Estimated by a model fitted to DFT

## HfSiO4 (I41/amd), Zr occupying one Si site and the Ti-on-Hf substitution on neighbouring sites
ML-predicted HSE06 results
remark: shallow levels aren't counted
thermodynamic charge transition level (0/-1) from the valence band: 3.8 eV

## alpha-quartz SiO2 (P3221), Ga-on-O substitution and the Zn_Si substitutional defect on neighbouring sites
estimated HSE06 results
remark: shallow levels aren't counted
E(-1/-2) − E_VBM: 6.25 eV

## HfZrO4 (Pc), Cd_Zr-Ti_Zr complex, an ordered alloy
estimated HSE06 results
remark: shallow levels aren't counted
transition level above valence band (+2/+1): 0.37 eV

## alpha-Al2O3 (R-3c), substitutional Sn on the Al sublattice beside substitutional As on the Al sublattice
ML-predicted HSE06 results
remark: shallow levels aren't counted
location of ε(-1/-3) above the valence band edge: 6.45 eV

## monoclinic HfO2 (P21/c), complex of a single B atom replacing Hf and one N atom in place of a host O atom at nearest-neighbour separation
ML-estimated HSE06 results
remark: shallow levels aren't counted
(+2/-2) level measured from the valence band maximum: 2.49 eV

## 4H-SiC, V_C-Na_i complex
surrogate HSE06 results
remark: shallow levels aren't counted
transition level above valence band (+1/0): 1.9 eV

## fluorite CaF2, Mo-on-Ca substitution as a nearest neighbour of C on the F sublattice
surrogate HSE06 results
remark: shallow levels aren't counted
+5/+4 charge-state transition energy above the VBM: 3.08 eV

## β-Ga2O3, Se on O's site next to interstitial Cu
estimated HSE06 results
remark: shallow levels aren't counted
ε(+1/-1) − E_V: 4.09 eV

## zinc-blende GaAs, nearest-neighbour pair of a single Fe interstitial and the N interstitial
surrogate HSE06 results
remark: shallow levels aren't counted
E(0/-1) − E_VBM: 1.19 eV

## alpha-quartz GeO2 (P3121), nearest-neighbour configuration of Ti at a site normally held by Ge and Ga substituting for Ge
ML-estimated HSE06 results
remark: shallow levels aren't counted
transition level for 0/-1 relative to the VBM: 1.59 eV

## anatase TiO2 (I41/amd), nearest-neighbor pair of a Li atom at an interstitial site and interstitial Co
estimated HSE06 results
remark: shallow levels aren't counted
transition level above valence band (+3/+2): 2.64 eV

## wurtzite AlN (P63mc), V_Al defect next to a vacancy left by a missing Al atom
estimated HSE06 results
remark: shallow levels aren't counted
transition level for +1/0 relative to the VBM: 1 eV

## tungstenite (WS2) (P63/mmc), Mo on W's site next to interstitial Cr
ML-estimated HSE06 results
remark: shallow levels aren't counted
ε(+2/+1) above the valence band maximum: 0.58 eV

## InGaZnO4 (P2/m), Na on the Zn sublattice next to a single As atom replacing O, an ordered alloy
surrogate HSE06 results
remark: shallow levels aren't counted
position of the +1/0 level above the VBM: 1.85 eV

## orthorhombic Si2N2O, O_N substitution paired with S at a N site
ML-HSE06 results
remark: shallow levels aren't counted
0/-2 charge-state transition energy above the VBM: 5.39 eV

## zircon-type ZrSiO4, barium-for-silicon substitution neighboring an interstitial vanadium atom
surrogate HSE06 results
remark: shallow levels aren't counted
(−/2−) thermodynamic transition level above the valence band edge: 5.86 eV

## bixbyite In2O3 (Ia-3), lanthanum in place of one indium atom paired with tin substituting for indium
ML-predicted HSE06 results
remark: shallow levels aren't counted
thermodynamic +2/+1 level above the valence band: 0.14 eV

## wurtzite GaN (P63mc), complex of a Ge_Ga substitution and K replacing a Ga atom
estimated HSE06 results
remark: shallow levels aren't counted
0/-1 ionization level above the VBM: 1.04 eV

## hexagonal La2O3, As_O substitutional defect next to P on the O sublattice
ML-predicted HSE06 results
remark: shallow levels aren't counted
location of ε(0/-2) above the valence band edge: 3.37 eV

## diamond (C), Ge on C's site next to interstitial Li
ML-predicted HSE06 results
remark: shallow levels aren't counted
ε(0/-1) referenced to the valence band edge: 4.25 eV

## beta-Si3N4, Sn_Si substitutional defect adjacent to one K atom in an interstitial position
ML-estimated HSE06 results
remark: shallow levels aren't counted
+1/-1 level, VBM-referenced: 3.44 eV

## antiferrodistortive SrTiO3, B-on-Sr substitution paired with a single Ga atom replacing Sr at nearest-neighbour distance
estimated HSE06 results
remark: shallow levels aren't counted
(+2/0) level measured from the valence band maximum: 3.09 eV

## monoclinic ZrO2 (P21/c), In at a site normally held by Zr and one Fe atom in an interstitial position on neighbouring sites
ML-predicted HSE06 results
remark: shallow levels aren't counted
+3/+2 thermodynamic level (from VBM): 0.2 eV

## cubic Y2O3 (Ia-3), complex of Cu substituting for Y and La in place of one Y atom
estimated HSE06 results
remark: shallow levels aren't counted
transition level above valence band (0/-1): 1.53 eV

## c-BN, complex of sulfur substituting for nitrogen and a copper interstitial
ML-predicted HSE06 results
remark: shallow levels aren't counted
location of ε(+2/+1) above the valence band edge: 3.74 eV

## zinc-blende ZnSe (F-43m), 1NN complex of Mg at a site normally held by Zn with an empty Zn lattice site
estimated HSE06 results
remark: shallow levels aren't counted
ε(0/-1) − E_V: 0.65 eV

## zinc-blende InP, vacancy on the P sublattice in the first coordination shell of the B-on-In substitution
ML-HSE06 results
remark: shallow levels aren't counted
E(+1/0) − E_VBM: 1.27 eV

## diamond cubic Si (Fd-3m), B at a site normally held by Si in the first coordination shell of Be occupying one Si site
estimated HSE06 results
remark: shallow levels aren't counted
transition level above valence band (-2/-3): 0.74 eV